Neural-network predictions for materials that may not exist (not calculations)

ML-r²SCAN predicts that CoMoB2 (Pmma, No. 51) has a bulk modulus B of 315 GPa.

ML-r2SCAN+rVV10 predicts that Bi8InSr4 (Pmm2, No. 25) has a bulk modulus B of 36.4 GPa.

ML-r2SCAN+rVV10 predicts that Sr2Bi2TiO12P2 (P1, No. 1) has a bulk modulus B of 75 GPa.

ML-r²SCAN predicts that SnAg2In5Sc6Li2 (I4mm, No. 107) has a bulk modulus B of 68 GPa.

ML-r2SCAN+rVV10 gives C13H16AgClN2 (P-1) a bulk modulus B of 13.0 GPa.

ML-r²SCAN gives Al9Cr2Si6Rh4 (Cc) a bulk modulus B of 152 GPa.

ML-r²SCAN gives Al2Ir2Y (P4/nmm, No. 129) a bulk modulus B of 159 GPa.

ML-r2SCAN+rVV10 gives VMg9Si3P2N15 (C2/m, No. 12) a bulk modulus B of 180 GPa.